ML estimates for known or invented materials (not simulated directly)

formula, space group, theory, remark, result
NiGe/CdTe(110) interface, -, ML-r²SCAN, -, interface energy 1.13 J m-2
SiPt on amorphous Al2O3 with 4.5 O/nm² between them, -, ML-r²SCAN, a learned potential made the glass; this method failed a lab check, effective work function 4.71 eV
Mn2V3Cr12P3, "Cmmm, no. 65", ML-r²SCAN, -, plasma frequency ωp 1.92 eV
glassy 76Al2O3-14La2O3-10Y2O3 (mol%), -, ML-r2SCAN+rVV10, a learned potential made the glass, density 3.95 g/cc